Machine-learning estimates, not calculations

Pnma SrCaGe(100) on F-43m AlSb(111)B by surrogate r2SCAN+rVV10 → work of separation 1.39 J/m²
SrTl (110)/Rh (111) by surrogate r2SCAN+rVV10 → work of separation 2.84 J/m²
MgPd (110)/CaZrO₃ (100) by surrogate r2SCAN+rVV10 (remark: this method failed a lab check: work of separation) → work of separation 1.46 J/m²
PtSe₂ (0001)/ZnSnO₃ (112̄0) by surrogate r2SCAN+rVV10 (remark: this method failed a lab check: work of separation) → work of separation 0.35 J/m²
Co₂MnSn (100)/Zr (0001) by surrogate r2SCAN+rVV10 → work of separation 4.66 J/m²
Ir₂Si (001)/Co₂FeSi (111) by surrogate r2SCAN+rVV10 → work of separation 4.29 J/m²
Co₂Al₉ (101)/MoGe₂ (001) by surrogate r2SCAN+rVV10 → work of separation 3.62 J/m²
ScRh₃ (110)/ZnSe (110) by surrogate r2SCAN+rVV10 (remark: this method failed a lab check: work of separation) → work of separation 2.26 J/m²
Ta (110)/AgI (111)A by surrogate r2SCAN+rVV10 (remark: this method failed a lab check: work of separation) → work of separation 1.62 J/m²
Nb₃Sn (111)/PbCl₂ (001) by surrogate r2SCAN+rVV10 (remark: this method failed a lab check: work of separation) → work of separation 1.4 J/m²
P4/mmm CuAu(101) on P42/mnm MoO2(100) by surrogate r2SCAN+rVV10 → work of separation 0.87 J/m²
Rh (111)/Na₂PtO₂ (011) by surrogate r2SCAN+rVV10 (remark: this method failed a lab check: work of separation) → work of separation 0.89 J/m²